A neutral Ga vacancy in D022 NbGa3 (Ga-rich growth conditions) was studied in ML-DFT (r2SCAN), where its formation energy equals 1.32 eV.
Within ML-DFT (r2SCAN), a neutral Ga vacancy in BiCdGaS4 in Imma (Ga-rich growth conditions) is found to have a formation energy of 3.13 eV.
A neutral Ir vacancy in Zn3Ga2Si5Ir4Pd4 in Pmn2_1 (Ir-rich growth conditions) was studied in ML-DFT (r2SCAN), where its formation energy equals 1.85 eV.
A neutral Si vacancy in K2Si2O7 in Imma (Si-rich) was studied in ML-DFT (r2SCAN), where its formation energy equals 11.75 eV.
A neutral O vacancy in NaB3O5 in Pna21 (O-rich) was studied in ML-DFT (r2SCAN), where its formation energy equals 6.01 eV.
A neutral Te vacancy in CsHf3Bi4Te in P6/mmm (Te-rich growth conditions) was studied in ML-r2SCAN+rVV10, where its formation energy equals 3.14 eV.
A neutral O vacancy in La3Sc5Sn2O6 in I4/mmm (O-rich growth conditions) was studied in ML-DFT (r2SCAN), where its formation energy equals 6.49 eV.
A neutral Au vacancy in LaAuO3 in C2/m (Au-rich growth conditions) was studied in ML-DFT (r2SCAN), where its formation energy equals 3.26 eV.
A neutral Te vacancy in In2ZnSiTeS3 in Cm (Te-rich growth conditions) was studied in ML-hybrid DFT (HSE06), where its formation energy equals 1.73 eV.
Within ML-DFT (r2SCAN), a neutral Er vacancy in ErNi4Au in P6mm (Er-rich growth conditions) is found to have a formation energy of 4.84 eV.
Within ML-hybrid DFT (HSE06), a neutral O vacancy in HAsO2 in Pna2_1 (O-rich growth conditions) is found to have a formation energy of 2.74 eV.
A neutral Li vacancy in LiAu3Ti2O6 in C2/m (Li-rich growth conditions) was studied in ML-DFT (r2SCAN), where its formation energy equals 3.35 eV.
Within ML-DFT (r2SCAN), a neutral Te vacancy in InSiTe3 in P-31m (Te-rich) is found to have a formation energy of 1.73 eV.
A neutral O vacancy in LuTm3O6 in Ibca (O-rich) was studied in ML-DFT (r2SCAN), where its formation energy equals 7.08 eV.
A neutral Mg vacancy in ordered Mg0.5Zn2.5Ir in Cmc2_1 (Mg-rich growth conditions) was studied in ML-DFT (r2SCAN), where its formation energy equals 1.49 eV.
A neutral Zr vacancy in Zr26Pd21Ni5Ge26 in R3 (Zr-rich) was studied in ML-DFT (r2SCAN), where its formation energy equals 1.27 eV.
A neutral Se vacancy in Ba8Bi3AsSe2 in P2_1/m (Se-rich growth conditions) was studied in ML-DFT (r2SCAN), where its formation energy equals 4.86 eV.
A neutral Zr vacancy in ZrVCl in P4/nmm (Zr-rich growth conditions) was studied in ML-DFT (r2SCAN), where its formation energy equals 2.83 eV.
Within ML-DFT (r2SCAN), a neutral Ba vacancy in BaAg2Al in P63/mmc (Ba-rich) is found to have a formation energy of 2.36 eV.
Within ML-DFT (r2SCAN), a neutral Ni vacancy in Pt7Ni3 in Amm2 (Ni-rich) is found to have a formation energy of 0.96 eV.
Within ML-DFT (r2SCAN), a neutral Zn vacancy in SrZn5 in P6/mmm (Zn-rich) is found to have a formation energy of 0.67 eV.
Within ML-DFT (r2SCAN), a neutral O vacancy in Ni4O3 in Pm-3m (O-rich growth conditions) is found to have a formation energy of 3.04 eV.
Within ML-r2SCAN+rVV10, a neutral Zn vacancy in ordered AlZn0.8Mg0.2 in P4/mmm (Zn-rich growth conditions) is found to have a formation energy of 0.17 eV.
Within ML-DFT (r2SCAN), a neutral Ag vacancy in Ag3O in Cmcm (Ag-rich growth conditions) is found to have a formation energy of 0.47 eV.